Estimates for ideal, clean interfaces

Crystal, Functional, Work of separation [J/m²]
Pm-3n V3Sn(110) on Pm-3m LaMg(111), ML-predicted r²SCAN+rVV10, 3.03